Task: estimate the ML-r2SCAN shifted to the HSE06 gap result for Ga5Gd3Te12 in Ia-3d.
Answer: refractive index in the long-wavelength limit 3.3

Q: What does ML-r2SCAN+U shifted to the HSE06 gap give for F6GaSnTl in Imma?
A: The refractive index in the long-wavelength limit is 1.7.

Q: What does ML-r2SCAN shifted to the HSE06 gap give for Ba3In3Li2NaTe6 in R3m?
A: The refractive index in the long-wavelength limit is 2.8.

Q: What does ML-r2SCAN+rVV10 shifted to the HSE06 gap give for ClH8PS2 in C2/c?
A: The refractive index in the long-wavelength limit is 1.7.